ML estimates for real and hypothetical materials (not first-principles results):

When FeHo4B14 (P4/mnc) is calculated with ML-r2SCAN meta-GGA, the permittivity at 633 nm (ε1) is 4.

When In2TlSe2 (I4/mmm) is calculated with ML-r2SCAN meta-GGA, the permittivity at 633 nm (ε1) is 11.

We ran ML-r2SCAN meta-GGA on CdGa2Si2 (R-3) and found that its permittivity at 633 nm (ε1) is 7.

When Ca4Rh2CuPt (P-6m2) is calculated with ML-r²SCAN+rVV10, the permittivity at 633 nm (ε1) is -1.

When Sr6CoPd (I4/mmm) is calculated with ML-r2SCAN meta-GGA, the permittivity at 633 nm (ε1) is -7.

We ran ML-r2SCAN meta-GGA on ordered Mg0.75Zn0.25Sn3 (P4/mmm) and found that its permittivity at 633 nm (ε1) is -39.

When AgTi4N2 (Cmcm) is calculated with ML-r2SCAN meta-GGA, the permittivity at 633 nm (ε1) is 0.

We ran ML-r²SCAN+rVV10 on Ti3P2S8 (P-3m1) and found that its permittivity at 633 nm (ε1) is 7.

When Pd9Au2Ge (P4/mmm) is calculated with ML-r2SCAN meta-GGA, the permittivity at 633 nm (ε1) is -11.

We ran ML-r2SCAN meta-GGA on Mg2Al8Ca (Immm) and found that its permittivity at 633 nm (ε1) is -22.

When Ni6SnSb (I4/mmm) is calculated with ML-r2SCAN meta-GGA, the permittivity at 633 nm (ε1) is -8.

We ran ML-r2SCAN meta-GGA on Ga12CoLa4 (P-62m) and found that its permittivity at 633 nm (ε1) is -4.

When Sc2GeSi (P21/m) is calculated with ML-r2SCAN meta-GGA, the permittivity at 633 nm (ε1) is 7.

We ran ML-r2SCAN meta-GGA on Ir6Fe3Zr24Mg2Ce (Fmmm) and found that its permittivity at 633 nm (ε1) is -3.

We ran ML-r2SCAN meta-GGA on PdCu2Ga8 (C2/m) and found that its permittivity at 633 nm (ε1) is -25.

We ran ML-r2SCAN meta-GGA on Pd2Li3Ga2 (C2/m) and found that its permittivity at 633 nm (ε1) is -11.

We ran ML-r2SCAN meta-GGA on ZrRh8Ge2 (C2/m) and found that its permittivity at 633 nm (ε1) is -8.

We ran ML-r2SCAN meta-GGA on ScRuZn4 (F-43m) and found that its permittivity at 633 nm (ε1) is 16.

When Ga3Y2Si2 (C2/m) is calculated with ML-r2SCAN meta-GGA, the permittivity at 633 nm (ε1) is -2.

When ordered VIn1.5Al0.5 (Fmmm) is calculated with ML-r2SCAN meta-GGA, the permittivity at 633 nm (ε1) is 8.

We ran ML-r²SCAN+rVV10 on Ga2La6PSe3 (C2/m) and found that its permittivity at 633 nm (ε1) is 2.

We ran ML-r²SCAN+rVV10 on Bi14ZnTl6ZrBa9 (P6_3/mmc) and found that its permittivity at 633 nm (ε1) is 6.

When InNiFe2 (I4/mmm) is calculated with ML-r2SCAN meta-GGA, the permittivity at 633 nm (ε1) is -7.

We ran ML-r²SCAN+rVV10 on RhSb4 (I4_1/a) and found that its permittivity at 633 nm (ε1) is 11.